Estimates for ideal, clean interfaces

{"formula": "Ru (10-11) (P6_3/mmc)/GaSb (110) (F-43m) junction", "xc": "estimated r2SCAN+rVV10", "remark": "this method failed a lab check: work of separation", "work of separation [J/m²]": 2.8}
{"formula": "CuBS2 (110) (I-42d)/CaBr2 (100) (Pnnm) junction", "xc": "estimated r2SCAN+rVV10", "work of separation [J/m²]": 0.3}
{"formula": "Fm-3m Be2C(111) on P-3m1 PtS2(0001)", "xc": "estimated r2SCAN+rVV10", "work of separation [J/m²]": 0.6}
{"formula": "Cmcm NiB(010) on P213 RhSi(100)", "xc": "estimated r2SCAN+rVV10", "work of separation [J/m²]": 2.8}